Surrogate-model predictions

The calcium-yttrium pair (Ca_{Hf}–Y_{Hf}) in HfO2 (hafnium oxide) (Pca2_1) was studied in surrogate HSE06, where its E_b (neutral pair from neutral constituents, energy released on pairing) equals 0.61 eV.